Estimates, from a fitted model

For each compound: ML-estimated volume per atom [Å³]; ML-estimated energy of formation [eV atom⁻¹]; ML-estimated Debye temperature [K]; ML-estimated thermal conductivity [W/(m K)]; ML-estimated Young's modulus E [GPa]
Ag5In2Te6 30.3 -0.24 130 0.474 30
Sc3Nb2Zn3Fe3O17 11.11 -2.6 520 3.24 180
Pr3Ge2ClO8 15.14 -3.0 380 2.16 120
Sb3Cl2F16 (space group #15) 16.95 -2.0 170 1.34 18
ZrAs2S7 23.3 -0.63 230 1.88 34
PC2S2As3 (space group P-1) 21.9 0.24 180 4.51 22
Sm4SiSe4 26.1 -1.9 250 2.62 80
Ge1.4Sn0.6Sb2S5 24.5 -0.37 230 0.78 41